ML-r²SCAN+rVV10 gives PtSb(10-11)/HfB12(111) a contact potential of -0.83 eV. ML-r²SCAN+rVV10 predicts that FePt(101)/Nb3Te(100) has a contact potential of 1.13 eV.